Estimated by a model fitted to DFT

Within estimated HSE06, a nearest-neighbor pair of a Cr interstitial and Al substituting for B in BN (space group F-43m) (remark: shallow levels aren't counted) is found to have a transition level above valence band (0/-1) of 5.21 eV.

Ta in place of one Y atom paired with a Li interstitial in bixbyite Y2O3 was studied in ML-HSE06 (remark: shallow levels aren't counted), where its ε(0/-1) above the valence band maximum equals 5.22 eV.